Learned estimates of DFT results (not first-principles results).

Formula; Space group; Functional; Shear modulus [GPa]
orthorhombic In7SnBi2Sb; Pnma; ML-r²SCAN; 12.0